ML-optB86b-vdW predicts that AuSe in C2/m has a formation energy per atom of 0.0 eV/atom.

ML-r²SCAN gives ZnMo2O7 in P1 a formation energy per atom of -2.0 eV/atom.